Rough figures, taken from calculations and perturbed at random

[approximate HSE06] monoclinic HfO₂ (space group P2₁/c), copper-indium pair (Cuᵢ–In(Hf)): transition level above valence band (+2/+1) = 0.54 eV